# Learned estimates of DFT results for possibly hypothetical materials

With ML-r2SCAN meta-GGA, we obtain for the (100) surface of Sc7Ga4Cu9Ag2 in P-4m2 an electron work function of 3.89 eV.

With ML-r2SCAN meta-GGA, we obtain for the (10-11) surface plane of Zr3Cu4As4W5 in P-31m an electron work function of 4.05 eV.

Calculations on the (111) surface of Sm2TlO in Fm-3m with ML-r2SCAN meta-GGA yield an electron work function of 3.51 eV.

Calculations on the (10-10) surface plane of BeEuSi in P63/mmc with ML-r2SCAN meta-GGA yield an electron work function of 2.35 eV.